ML estimates for real and hypothetical materials

ordered Ga0.5Al0.5P(113) (space group P-4m2, no. 115) by an ML model of the study of adsorption in HSE06+D4 (starting from r2SCAN's structures) -> ΔE_ads(CO) at the HSE06-D4 level -0.68 eV